Machine-learning estimates, not calculations

ML-predicted hybrid DFT (HSE06) gives Y substituting for Sn neighboring La substituting for Sn in romarchite (SnO) (remark: shallow levels aren't counted) an E_CBM - E(2+/0) of 0.45 eV.
ML-DFT (r2SCAN) gives diffusion of interstitial Mn in zincblende GaSb in F-43m (net charge 0) a migration barrier of 0.35 eV.
ML-estimated hybrid DFT (HSE06) predicts that interstitial Cl neighboring S substituting for Se in zincblende ZnSe has a binding energy of the complex ((S_Se-Cl_i)^1- formed from S_Se^0 + Cl_i^1-, isolated defects minus complex) of 0.24 eV.
ML-hybrid DFT (HSE06) predicts that a vacancy of Si next to interstitial Mn in 4H-SiC in P63mc has a binding energy of the complex (Fermi energy at the valence band edge, isolated defects minus complex) of 3.49 eV.